crystal, method, remark, separation work [J/m^2]
copper(001) coating on Re-terminated rhenium diboride (0001) (rhenium diboride type), ML-r2SCAN+rVV10, this method failed a lab check, 4.1
iron(110) coating on diplatinum silicide (101) (ThH2 type), ML-r2SCAN+rVV10, this method failed a lab check, 3.6